Machine-learning estimates, not calculations

hexagonal MgB2(10-11) deposited on cubic RuAl(110) by surrogate r2SCAN+rVV10 => work of separation 3.7 J/m^2
orthorhombic FeP2(001) deposited on rhombohedral CaMgC2O6(10-11) by surrogate r2SCAN+rVV10 => work of separation 0.79 J/m^2
tetragonal ZnSnP2(110) deposited on tetragonal BaSrTi2O6(100) [perovskite (110)] by surrogate r2SCAN+rVV10 => work of separation 0.94 J/m^2
Fm-3m ScSb(100) on P6/mmm ScB2(10-11) by surrogate r2SCAN+rVV10 => work of separation 1.74 J/m^2
C2/m BaBiO3(111) on Pa-3 RuTe2(110) by surrogate r2SCAN+rVV10 => work of separation 1.49 J/m^2
β-ZrMo2O8(20-1) deposited on cubic BaF2(111) by surrogate r2SCAN+rVV10 => work of separation 0.98 J/m^2
hexagonal Pt2B(0001) deposited on rhombohedral NaYS2(0001) by surrogate r2SCAN+rVV10 (remark: this method failed a lab check: work of separation) => work of separation 0.62 J/m^2
trigonal Nd2O2S(0001) deposited on PbFCl-type NdSF(001) by surrogate r2SCAN+rVV10 => work of separation 0.6 J/m^2
hexagonal YB2(11-20) deposited on cubic MgPd(111) by surrogate r2SCAN+rVV10 => work of separation 2.76 J/m^2
rock-salt GdSb(100) deposited on hcp Os(10-10) by surrogate r2SCAN+rVV10 => work of separation 3.17 J/m^2
I4/m Ba2CaWO6(101) on Fm-3m Ba2MgWO6(111) by surrogate r2SCAN+rVV10 => work of separation 2.9 J/m^2
fcc Al(100) deposited on tetragonal ZrAl3(101) by surrogate r2SCAN+rVV10 => work of separation 2.54 J/m^2
bcc K(110) deposited on hexagonal Nb2AlC(0001) by surrogate r2SCAN+rVV10 => work of separation 0.98 J/m^2
hexagonal Ta5N6(0001) deposited on rhombohedral NdAlO3(0001) by surrogate r2SCAN+rVV10 (remark: this method failed a lab check: work of separation) => work of separation 2.49 J/m^2
tetragonal TaP(001) deposited on tetragonal TaMoN(001) by surrogate r2SCAN+rVV10 => work of separation 3.09 J/m^2
tetragonal Ta2B(001) deposited on cubic BaSnO3(110) by surrogate r2SCAN+rVV10 (remark: this method failed a lab check: work of separation) => work of separation 3.67 J/m^2